Learned estimates of DFT results for real and hypothetical materials (not simulated directly):

Formula & Symmetry & System & Functional & Remark & Result \\
\hline
trigonal strontium zinc sulfide Sr$_{2}$ZnS$_{3}$(01-12) slab & P-3m1 & - & ML-r²SCAN & - & ionization potential 4.77 eV \\
LiYZn2GaAu & P-3m1 & - & ML-r²SCAN & - & modulus of elasticity in shear 40.6 GPa \\
rhombohedral gold scandium oxide AuScO$_{2}$(01-12) slab & R-3m & from the bulk band edges & ML-r²SCAN & - & ionization potential 5.05 eV \\
orthorhombic Sc-In compound Sc$_{3}$In & Pnma & - & ML-r²SCAN & - & predicted VBM–CBM gap 0.00 eV \\
Sm(OH)2Br & Pnma & - & ML-r²SCAN & without LO-TO splitting & highest Γ-point phonon frequency 3775 cm⁻¹ \\
tetragonal Cr-Pd-Au compound Cr$_{2}$Pd$_{2}$Au & I4mm & - & ML-r²SCAN & - & modulus of elasticity in shear 59 GPa \\
AsPTe$_{3}$ bilayer & - & - & ML-r²SCAN+rVV10 & this method failed a lab check & interfacial work of separation 0.325 J/m2 \\
trigonal lanthanum scandium gold germanide LaSc$_{7}$Au$_{8}$Ge$_{8}$ & P3m1 & - & ML-r²SCAN & - & bulk modulus B$_{0}$ 103 GPa \\
Cr$_{3}$C$_{2}$(001) (Pnma)/PtSi(101) (Pnma) junction & - & - & ML-r²SCAN+rVV10 & this method failed a lab check & separation work 3.81 J/m2 \\
ScF$_{3}$(110) (Pm-3m)/RuTe$_{2}$(110) (Pa-3) & - & - & ML-r²SCAN+rVV10 with HSE06 band edges & - & band offset VBM(ScF$_{3}$) − VBM(RuTe$_{2}$) -5.47 eV \\
Al$_{0.0625}$Ga$_{0.9375}$As$_{0.5625}$Sb$_{0.4375}$/AlSb$_{0.75}$As$_{0.25}$ heterojunction on InP(001) & - & - & ML-HSE06 with spin–orbit coupling & this method failed a lab check & band offset CBM(AlAs$_{0.25}$Sb$_{0.75}$) − CBM(Al$_{0.0625}$Ga$_{0.9375}$As$_{0.5625}$Sb$_{0.4375}$) 0.36 eV \\
Li(110) (Im-3m)/MgS(100) (Fm-3m) junction & - & - & ML-r²SCAN+rVV10 & this method failed a lab check & separation work 0.63 J/m2 \\
bilayer ZrOCl & - & - & ML-r²SCAN+rVV10 & this method failed a lab check & interfacial work of separation 0.230 J/m2 \\
orthorhombic lithium yttrium germanide LiY$_{2}$Ge$_{3}$ & Fmmm & - & ML-r²SCAN+rVV10 & - & modulus of elasticity in shear 56 GPa \\
triclinic Bi$_{7}$La$_{8}$IO$_{32}$ & P1 & T/K = 300 & ML-r²SCAN+rVV10 & - & isotope-pure lattice thermal conductivity (LTC) 2.91 W/m-K \\
monoclinic CdCu$_{2}$GeTeSe$_{3}$ & Cm & Cd-site In & ML-r²SCAN+rVV10 with HSE06 band edges & further charges may be stable & donor level (0/+1) above E$_{v}$ 0.78 eV \\